Output of a DFT surrogate for known or invented materials (not simulated directly).

We ran ML-r²SCAN+rVV10 with HSE06 band edges on Sr3BiN(110) on bismuth oxyselenide (101) and found that its hole barrier from Sr3BiN into Bi2O2Se is 1.63 eV.
We ran ML-r²SCAN+rVV10 with HSE06 band edges on tin monoxide (001) on aluminum arsenide (110) and found that its hole barrier from SnO into AlAs is 0.56 eV.
When thorium oxytelluride (001) on potassium magnesium fluoride (110) is calculated with ML-r²SCAN+rVV10 with HSE06 band edges, the hole barrier from ThOTe into KMgF3 is 5.18 eV.
We ran ML-r²SCAN+rVV10 with HSE06 band edges on InSbS3(001) on cesium hydride (100), coincidence cell 2 and found that its hole barrier from InSbS3 into CsH is -1.85 eV.
When calcium magnesium nitride (0001) on tetragonal hafnium oxide (100) is calculated with ML-r²SCAN+rVV10 with HSE06 band edges, the hole barrier from CaMg2N2 into HfO2 is 2.44 eV.
We ran ML-r²SCAN+rVV10 with HSE06 band edges on copper cadmium germanium sulfide (010) on monoclinic HZO(10-2) [ferroelectric hafnia (210)], coincidence cell 2 and found that its hole barrier from Cu2CdGeS4 into HfZrO4 is 2.12 eV.
When lithium chloride (100) on rhombohedral alumina(01-12), coincidence cell 2 is calculated with ML-r²SCAN+rVV10 with HSE06 band edges, the hole barrier from LiCl into Al2O3 is -0.01 eV.
We ran ML-r²SCAN+rVV10 with HSE06 band edges on rhombohedral gallium oxide (0001) on calcium molybdate (112) and found that its hole barrier from Ga2O3 into CaMoO4 is 0.95 eV.
When P42/mnm TiO2(110) on I-42d CuBS2(101), fit 2 is calculated with ML-r²SCAN+rVV10 with HSE06 band edges, the hole barrier from TiO2 into CuBS2 is -2.33 eV.
We ran ML-r²SCAN+rVV10 with HSE06 band edges on hexagonal cadmium sulfide (11-20) on monoclinic gallium oxide (100) and found that its hole barrier from CdS into Ga2O3 is 1.59 eV.
We ran ML-r²SCAN+rVV10 with HSE06 band edges on Pm-3m SrTiO3(100) on C2/c SrSiO3(10-1) and found that its hole barrier from SrTiO3 into SrSiO3 is 1.35 eV.
When KLaO2(10-11) on monoclinic zirconia(110) is calculated with ML-r²SCAN+rVV10 with HSE06 band edges, the hole barrier from KLaO2 into ZrO2 is 0.16 eV.
When magnesium bromide (0001) on MgAl2C2(0001) is calculated with ML-r²SCAN+rVV10 with HSE06 band edges, the hole barrier from MgBr2 into MgAl2C2 is -3.92 eV.
When magnesium bromide (0001) on indium monoselenide (0001) (P-6m2) is calculated with ML-r²SCAN+rVV10 with HSE06 band edges, the hole barrier from MgBr2 into InSe is -2.31 eV.
When ferroelectric orthorhombic zirconia(100) on thorium diselenide (001) is calculated with ML-r²SCAN+rVV10 with HSE06 band edges, the hole barrier from ZrO2 into ThSe2 is -3.33 eV.
We ran ML-r²SCAN+rVV10 with HSE06 band edges on barium nickelate (11-20) on zirconium triselenide (001) and found that its hole barrier from BaNiO3 into ZrSe3 is -1.39 eV.
When sodium bromide (100) on thorium oxysulfide (001) is calculated with ML-r²SCAN+rVV10 with HSE06 band edges, the hole barrier from NaBr into ThOS is -1.02 eV.
We ran ML-r²SCAN+rVV10 with HSE06 band edges on potassium oxide (111) on cadmium tin arsenide (110) and found that its hole barrier from K2O into CdSnAs2 is -0.14 eV.
When lutetium titanate (100) on germanium(111) is calculated with ML-r²SCAN+rVV10 with HSE06 band edges, the hole barrier from Lu2Ti2O7 into Ge is -3.42 eV.
We ran ML-r²SCAN+rVV10 with HSE06 band edges on Fm-3m Xe(111) on R-3m SnSb2Te4(0001) and found that its hole barrier from Xe into SnSb2Te4 is -3.46 eV.
We ran ML-r²SCAN+rVV10 with HSE06 band edges on F-43m CdS(111)A on R-3m GaGeTe(0001) and found that its hole barrier from CdS into GaGeTe is -0.69 eV.
When P63/mmc MoTe2(0001) on Pm-3m LaAlO3(110) is calculated with ML-r²SCAN+rVV10 with HSE06 band edges, the hole barrier from MoTe2 into LaAlO3 is 2.31 eV.
We ran ML-r²SCAN+rVV10 with HSE06 band edges on copper zinc silicon sulfide (010) on Ba2ZnSb2(110), coincidence cell 2 and found that its hole barrier from Cu2ZnSiS4 into Ba2ZnSb2 is -2.07 eV.
We ran ML-r²SCAN+rVV10 with HSE06 band edges on cuprous oxide (110) on trigonal silica(10-11), coincidence cell 4 and found that its hole barrier from Cu2O into SiO2 is 3.74 eV.